Provenance: each value below was estimated by a machine-learned model emulating the named method, and none was calculated or measured. Some random noise has been added.

Turning to a defect pair of a vanadium interstitial defect and a Br substitutional on N in c-BN, the surrogate HSE06 binding energy (positive if they attract) (between neutral defects) amounts to about 0.33 eV.
For a system consisting of the N–Ni complex (N_i–Ni_i) in zincblende InP (#216), the surrogate HSE06 binding energy (positive if they attract) (between neutral defects) is 1.76 eV.
Density functional theory with surrogate HSE06 puts the E_bind for neutral defects (positive = bound) for the Li(In)–Ta(i) complex in InP at about 2.6 eV.
For a system consisting of Ba on Ga's site next to Mo on Ga's site in CuAu-I ordered InGaAs2 (P-4m2, an ordered alloy), the surrogate HSE06 pairing energy (neutral defects, positive if bound) is 0.6 eV.
